According to ML-r2SCAN+rVV10, the (0001) surface of Na21MgP9 (P-3m1) has a surface energy of 0.4 J/m2.
At the ML-DFT (r2SCAN) level, LaZn2In2 (001) (Pnma) shows a surface energy of 1.0 J/m2.
According to ML-DFT (r2SCAN), Ca2IrInC (112) (P4/mmm) has a surface energy of 1.0 J/m2.
At the ML-DFT (r2SCAN) level, the (001) surface of La5AlIr3 (Cm) shows a surface energy of 0.7 J/m2.